compound	space group	theory	refractive index n
Ca2Zn4Ga12O23	Ibam	ML-HSE06	1.92